## BaLa3Ge in Pm-3m
ML-r²SCAN results
crystal binding energy relative to isolated atoms: 3.82 eV per atom

## Rb2AsPRu2 in P-31m, trigonal
ML-r2SCAN+rVV10 results
crystal binding energy relative to isolated atoms: 3.96 eV per atom

## Ti2ZnN in R-3m
ML-r²SCAN results
crystal binding energy relative to isolated atoms: 5.02 eV per atom

## Dy3Ag6Sn5 in Immm, orthorhombic
ML-r2SCAN+rVV10 results
crystal binding energy relative to isolated atoms: 3.96 eV per atom

## TiVW in Imma, orthorhombic
ML-r²SCAN results
crystal binding energy relative to isolated atoms: 5.77 eV per atom

## GaAsSe2S2 in P1, triclinic
ML-r2SCAN+rVV10 results
crystal binding energy relative to isolated atoms: 3.31 eV per atom

## CaMgGa2 in Pnma, orthorhombic
ML-r²SCAN results
crystal binding energy relative to isolated atoms: 2.79 eV per atom

## Ba2SrTi3P6S24 in P-1
ML-r2SCAN+rVV10 results
crystal binding energy relative to isolated atoms: 4.26 eV per atom

## BaNa2SrCd2Bi2 in F-43m, cubic
ML-r2SCAN+rVV10 results
crystal binding energy relative to isolated atoms: 2.36 eV per atom

## GaYSe3 in I4/m, tetragonal
ML-r2SCAN+rVV10 results
crystal binding energy relative to isolated atoms: 4.45 eV per atom

## Ca2NiRh3Ge4 in P-4m2, tetragonal
ML-r²SCAN results
crystal binding energy relative to isolated atoms: 4.77 eV per atom

## SrAcBiS4 in Cmcm, orthorhombic
ML-r²SCAN results
crystal binding energy relative to isolated atoms: 4.50 eV per atom

## SeMgCu2As2 in P-3m1, trigonal
ML-r²SCAN results
crystal binding energy relative to isolated atoms: 3.27 eV per atom

## HfTi2TaN4 in P2/m, monoclinic
ML-r²SCAN results
crystal binding energy relative to isolated atoms: 7.10 eV per atom

## Rb3Bi2Cl9 in P-3m1, trigonal
ML-r2SCAN+rVV10 results
crystal binding energy relative to isolated atoms: 3.09 eV per atom

## In4Si4As5Pt2N5 in R3c
ML-r²SCAN results
crystal binding energy relative to isolated atoms: 4.34 eV per atom

## KRbNa2Si4 in I-42d, tetragonal
ML-r²SCAN results
crystal binding energy relative to isolated atoms: 2.88 eV per atom

## V4MoRu3 in Pmmm, orthorhombic
ML-r²SCAN results
crystal binding energy relative to isolated atoms: 5.72 eV per atom

## Ti45Se16 in C2/m, monoclinic
ML-r²SCAN results
crystal binding energy relative to isolated atoms: 4.84 eV per atom

## Pd2ZrAg in Fm-3m
ML-r²SCAN results
crystal binding energy relative to isolated atoms: 4.74 eV per atom

## LiBaSb in P-6m2, hexagonal
ML-r²SCAN results
crystal binding energy relative to isolated atoms: 3.18 eV per atom

## La4IrSb in P2_1/m, monoclinic
ML-r²SCAN results
crystal binding energy relative to isolated atoms: 5.08 eV per atom

## Ba2Ni2P2N in C2/m, monoclinic
ML-r²SCAN results
crystal binding energy relative to isolated atoms: 4.38 eV per atom

## Ti4AuN2S in P-6m2, hexagonal
ML-r²SCAN results
crystal binding energy relative to isolated atoms: 5.84 eV per atom

## RuNiBe4 in F-43m, cubic
ML-r²SCAN results
crystal binding energy relative to isolated atoms: 4.69 eV per atom

## KBeInBr4 in P4/nmm
ML-r2SCAN+rVV10 results
crystal binding energy relative to isolated atoms: 3.14 eV per atom

## CsCuZrTe3 in Cmcm, orthorhombic
ML-r2SCAN+rVV10 results
crystal binding energy relative to isolated atoms: 4.04 eV per atom

## Ca2IrPtSi4 in Amm2, orthorhombic
ML-r²SCAN results
crystal binding energy relative to isolated atoms: 5.29 eV per atom

## Sr2CaSnS4 in P2/m, monoclinic
ML-r2SCAN+rVV10 results
crystal binding energy relative to isolated atoms: 4.67 eV per atom

## In3Ga3Bi2Sb12 in P2_1/m, monoclinic
ML-r2SCAN+rVV10 results
crystal binding energy relative to isolated atoms: 2.87 eV per atom

## BiLiSe2 in R-3m, rhombohedral
ML-r2SCAN+rVV10 results
crystal binding energy relative to isolated atoms: 3.20 eV per atom

## CaSc5Pt6 in Immm
ML-r²SCAN results
crystal binding energy relative to isolated atoms: 5.95 eV per atom